# Surrogate-model predictions for real and hypothetical materials

formula & space group & case & functional & remark & defect formation energy ΔH_D,q (q = 0, E_F = E_V) [eV] \\
\hline
monoclinic ordered AgInTe0.5Se1.5 & C2 & Co replacing In (CoIn), optimal growth conditions for forming the defect & ML-r2SCAN+rVV10 with HSE06 band edges & further charges may be stable & 0.86 \\
hexagonal BS (boron monosulfide) & P6_3/mmc & I replacing S (IS), optimal growth conditions for forming the defect & ML-r2SCAN+rVV10 with HSE06 band edges & further charges may be stable & 4.09 \\
tetragonal La2MoO6 & I4_1/acd & interstitial H atom (H_i), optimal growth conditions for forming the defect & ML-r2SCAN with HSE06 band edges & further charges may be stable & 1.37 \\
columbite-type magnesium metaniobate & - & F replacing O (FO), optimal growth conditions for forming the defect & ML-r2SCAN with HSE06 band edges & further charges may be stable & 0.85 \\
trigonal P2SrZn2 & P-3m1 & Li replacing Zn (LiZn), optimal growth conditions for forming the defect & ML-r2SCAN+rVV10 with HSE06 band edges & further charges may be stable & 0.41 \\
monoclinic B2S6Sr3 & C2/c & Co replacing B (CoB), optimal growth conditions for forming the defect & ML-r2SCAN with HSE06 band edges & further charges may be stable & 1.14 \\
orthorhombic Hf2N2S & Immm & Au replacing Hf (AuHf), optimal growth conditions for forming the defect & ML-r2SCAN with HSE06 band edges & further charges may be stable & 4.56 \\
orthorhombic ordered Hg0.75Zn0.25S & Pmn2_1 & Zn vacancy (VZn), optimal growth conditions for forming the defect & ML-r2SCAN+rVV10 with HSE06 band edges & further charges may be stable & 1.48 \\
tetragonal ThNI (thorium nitride iodide) & P4/nmm & S replacing N (SN), optimal growth conditions for forming the defect & ML-r2SCAN+rVV10 with HSE06 band edges & further charges may be stable & 2.52 \\
Ca2MgAs2 & Cmc21 & Al on Mg's site, in the growth that favours it most & ML-r2SCAN+rVV10 with HSE06 band edges & further charges may be stable & 1.08 \\
orthorhombic SiP (silicon monophosphide) & Cmc2_1 & C replacing P (CP), optimal growth conditions for forming the defect & ML-r2SCAN+rVV10 with HSE06 band edges & further charges may be stable & 2.10 \\
WMoS4 & Cmm2 & W vacancy, in the growth that favours it most & ML-r2SCAN+rVV10 with HSE06 band edges & further charges may be stable & 4.12 \\
rhombohedral B6HfO18Sr7 & R-3 & La replacing Sr (LaSr), optimal growth conditions for forming the defect & ML-r2SCAN with HSE06 band edges & further charges may be stable & 1.38 \\
trigonal Ca2Se3Sr & P-3m1 & N replacing Se (NSe), optimal growth conditions for forming the defect & ML-r2SCAN+rVV10 with HSE06 band edges & further charges may be stable & 2.11 \\
monoclinic AsS2Sb2 & C2/m & Cl replacing S (ClS), optimal growth conditions for forming the defect & ML-r2SCAN+rVV10 with HSE06 band edges & further charges may be stable & 0.67 \\
Ba2NbN3 & C2/c & Si on N's site, in the growth that favours it most & ML-r2SCAN with HSE06 band edges & further charges may be stable & 2.88 \\
cubic GaAs (gallium monoarsenide) & F-43m & O replacing As (OAs), optimal growth conditions for forming the defect & ML-r2SCAN with HSE06 band edges & further charges may be stable & 2.61 \\
CdGeN2 & I-42d & interstitial H, in the growth that favours it most & ML-r2SCAN with HSE06 band edges & further charges may be stable & 1.31 \\
tetragonal Ag2GeHgS4 & I-4 & Ge on the S site (GeS), optimal growth conditions for forming the defect & ML-r2SCAN with HSE06 band edges & further charges may be stable & 1.86 \\
cubic Au3Sb4Y3 & I-43d & vanadium replacing Y, optimal growth conditions for forming the defect & ML-r2SCAN with HSE06 band edges & further charges may be stable & 1.57 \\
hexagonal AsCaCu & P6_3/mmc & Ca vacancy (VCa), optimal growth conditions for forming the defect & ML-r2SCAN with HSE06 band edges & further charges may be stable & 0.34 \\
tetragonal CuNaO & I4/mmm & Cu self-interstitial (Cu_i), optimal growth conditions for forming the defect & ML-r2SCAN with HSE06 band edges & further charges may be stable & 1.33 \\
rhombohedral ordered Mg2Sn0.5Si0.5 & R-3m & Mg vacancy (VMg), optimal growth conditions for forming the defect & ML-r2SCAN with HSE06 band edges & further charges may be stable & 1.42 \\
tetragonal AsBaFMg & P4/nmm & Co replacing Mg (CoMg), optimal growth conditions for forming the defect & ML-r2SCAN with HSE06 band edges & further charges may be stable & 0.71 \\
monoclinic B5Bi2LiO12Ra & P2_1/c & Fe replacing Bi (FeBi), optimal growth conditions for forming the defect & ML-r2SCAN with HSE06 band edges & further charges may be stable & 1.40 \\
monoclinic Ba2O5Y2 & C2/m & Sr replacing Ba (SrBa), optimal growth conditions for forming the defect & ML-r2SCAN with HSE06 band edges & further charges may be stable & 0.08 \\
orthorhombic BeHg2Te3 & Cmc2_1 & Co replacing Hg (CoHg), optimal growth conditions for forming the defect & ML-r2SCAN+rVV10 with HSE06 band edges & further charges may be stable & 0.47 \\
tetragonal BCs3S3 & I4 & Cs on the B site (CsB), optimal growth conditions for forming the defect & ML-r2SCAN with HSE06 band edges & further charges may be stable & 1.80 \\
rhombohedral In4MgP4S & R3m & S vacancy (VS), optimal growth conditions for forming the defect & ML-r2SCAN+rVV10 with HSE06 band edges & further charges may be stable & 1.34 \\
tetragonal AmO4V & I4_1/amd & N replacing O (N_O), optimal growth conditions for forming the defect & ML-r2SCAN with HSE06 band edges & further charges may be stable & 2.71 \\
Cd4TeSe3 & R3m & F on Te's site, in the growth that favours it most & ML-r2SCAN+rVV10 with HSE06 band edges & further charges may be stable & 1.01 \\
orthorhombic BaF5Ga & P2_12_12_1 & O replacing F (OF), optimal growth conditions for forming the defect & ML-r2SCAN with HSE06 band edges & further charges may be stable & 1.78 \\